Estimates, from a fitted model

ML-estimated band gap E_g [eV]:
In2CuCl3 = 2.2
Sm0.01Al0.99NaSe2 = 3.6
AgCs2Sb = 1.4
BCr2NaO8 = 2.3
AlKNa3SbSe6 = 2.0
B5IO9Zn2 = 5.9
K1.95Cs0.05Er2Hf3O10 = 5.3
Y4GaPS9 = 2.4